Surrogate-model predictions

crystal & space group & system & functional & result \\
\hline
β-Si3N4 & - & complex of Mg substituting for Si and a C interstitial & estimated HSE06 & energy lowering upon pairing, Mg_Si(-2) + C_i(0) → Mg_Si–C_i(-2) 0.64 eV \\
monoclinic ZrO2 & P21/c & complex of Ti replacing a Zr atom and a Na_i interstitial & ML-estimated HSE06 & binding energy of the complex formed via Ti_Zr(+1) + Na_i(+1) → Ti_Zr–Na_i(+2) 0.27 eV \\
cubic BN & - & complex of one Ba atom in place of a host B atom and W occupying one B site at nearest-neighbour separation & estimated HSE06 & binding energy for E_F pinned at the conduction band's bottom 0.26 eV \\
polar orthorhombic HfO$_{2}$ & Pca2$_{1}$ & interstitial vanadium next to Re on the Hf site & estimated DFT-HSE06 & binding energy for Re$_{\mathrm{Hf}}$′′′ + vanadium$_{\mathrm{i}}$′′ → (Re$_{\mathrm{Hf}}$-vanadium$_{\mathrm{i}}$)′′′′′ (positive = bound) 0.72 eV \\
α-quartz SiO2 & - & extra O atom between lattice sites adjacent to one Se atom in place of a host O atom & estimated HSE06 & association energy for Se_O(0) + O_i(0) → Se_O–O_i(0) 2.48 eV \\
wurtzite GaN & P63mc & nearest-neighbor pair of Ca at a Ga site and substitutional C on the Ga sublattice & ML-predicted HSE06 & binding energy (positive if they attract) (C_Ga(+1) + Ca_Ga(-1) → C_Ga–Ca_Ga(0)) 1.17 eV \\
β-Ga2O3 & C2/m & interstitial gallium beside selenium substituting for oxygen & ML-HSE06 & binding energy at E_F = the conduction band's bottom 0.34 eV \\
hafnon, HfSiO4 & - & germanium replacing a hafnium atom next to molybdenum replacing a hafnium atom & ML-HSE06 & binding energy at E_F = the valence band's top -0.25 eV \\
silicon & - & single Co interstitial with the Ag_Si substitutional defect as its nearest neighbour & estimated HSE06 & binding energy of the 0 complex 1.1 eV \\
4H-SiC & - & first-neighbour pair formed by Cd substituting for C and As on the Si sublattice & estimated HSE06 & binding energy (positive if they attract) (between neutral defects) 2.98 eV \\
In0.5Ga0.5As, with In and Ga in alternate (001) planes (the real alloy is mostly random) & - & Sc_In-Zr_In pair & ML-predicted HSE06 & fixed-charge binding energy for Sc_In(0) + Zr_In(+1) → Sc_In–Zr_In(+1) -0.01 eV \\
zinc-blende BAs & - & F_As substitution paired with tantalum at a boron site & ML-HSE06 & Fermi-level-dependent binding energy at the conduction band's bottom 2.8 eV \\